formula & space group & system & theory & remark & result \\
\hline
GaCu2Zn & Fm-3m & (331)-oriented surface & an ML model of the study of adsorption in HSE06 (starting from r2SCAN's structures) & - & adsorption energy of F by HSE06 -0.35 eV \\
Ru in Rh at 800 K & - & - & ML-r²SCAN & - & free energy of segregation to grain boundaries -0.10 eV \\
niobium(110) on top of dinickel silicide (210) & - & - & ML-r2SCAN+rVV10 & this method failed a lab check & work of separation 4.40 J/m² \\
HoFeO3 & P6_3cm & - & ML-r²SCAN & - & static dielectric constant 16.0 \\
PaHTeS & R3m & - & ML-r2SCAN+rVV10 & - & formation energy -1.19 eV per atom \\
CaPdPt2B & P4/mmm & - & ML-r²SCAN & - & phonon-limited resistivity at 300 K 31.0 μΩ cm \\
Li3Ru17 & P-6m2 & - & ML-r²SCAN & - & formation energy 0.06 eV per atom \\
AlGaN (Al fraction 0.1875)/Mg0.375Cd0.25Zn0.375O heterojunction on ZnO(10−10) & - & - & ML-HSE06+SOC & this method failed a lab check & electron barrier from the first layer into the second -0.58 eV \\
GaAl3N4 & P-43m & Si on Al's site & ML-HSE & further charges may be stable & transition level above valence band (0/-1) 4.77 eV \\
WRh2Se6 & P3m1 & - & ML-r2SCAN and r2SCAN+rVV10 & - & static dielectric constant 16.2 \\
Na2ScAlS4 & P2/m & - & ML-r²SCAN & - & mean lattice thermal conductivity with one isotope of each element at 300 K by the Boltzmann equation in r2SCAN 3.7 W/(m K) \\
interface between Hf3Ru and hafnium silicate & - & - & ML-r²SCAN & a learned potential made the glass; this method failed a lab check & effective work function 3.92 eV \\
Fr2AgInBr6 & Pnnm & - & ML-r2SCAN+rVV10 & - & electron effective mass 0.31 electron masses \\
β-(Al0.375Ga0.625)2O3/β-Al0.5In0.5GaO3 heterojunction on β-Al0.5In0.25Ga1.25O3(001) & - & - & an ML model of a dielectric-dependent hybrid+SOC & this method failed a lab check & hole barrier from the first layer into the second -0.25 eV \\
SnWO4 & P-4m2 & - & ML-HSE & - & electronic permittivity 4.87 \\
HfNi5Zn7 & Imm2 & (031)-oriented surface & ML-RPBE & - & adsorption energy of H by RPBE -0.54 eV \\
Nb3Tc2 & I4/mmm & (110)-oriented surface & ML-r²SCAN & - & surface energy 2.80 J/m² \\
V2Se2O9 & Fdd2 & - & ML-r²SCAN & - & estimated band gap 2.37 eV \\
GeSi7As6 & C2/m & - & ML-r²SCAN & - & estimated band gap 1.16 eV \\
Ni14GeAs & P4/mmm & - & ML-r²SCAN & - & formation energy -0.06 eV per atom \\
copper diselenide contact to silicon(001), with interfacial Se & - & - & ML-r²SCAN & - & interface energy 0.03 J/m² \\
Si22BAsO48 & C2 & - & ML-evGW0 & - & estimated band gap 8.74 eV \\
Cr2PtGeO8 & C2/m & - & ML-HSE & - & estimated band gap 0.31 eV \\
2L-SnSeS & - & - & ML-r2SCAN+rVV10 & this method failed a lab check & work of separation 0.250 J/m² \\
amorphous Si35.81Sr0.73O45.69N17.77 & - & - & an ML model of a learned potential & - & density 2.56 g/cm³ \\
Nd3CoAlS7 & P6_3 & - & ML-r²SCAN & - & electron effective mass 8.8 electron masses \\
Co3NiCu8 & P3m1 & - & ML-r²SCAN & - & plasma frequency 5.44 eV \\
SrZn(CN2)2 & I-42d & (114)-oriented surface & ML-r²SCAN & - & ionization energy 5.20 eV \\
HfNb2Mo & F-43m & - & ML-r²SCAN & - & formation energy 0.03 eV per atom \\
KAlSe2 & C2/c & - & ML-evGW0 & - & estimated band gap 4.91 eV \\
Zr5Ta3Ir2O5 & R3m & (01-15)-oriented surface & ML-r²SCAN & - & work function 3.51 eV \\
BeSe & P63mc & Li on Be's site & ML-DD-RSH-CAM & further charges may be stable & transition level above valence band (0/-1) 0.38 eV \\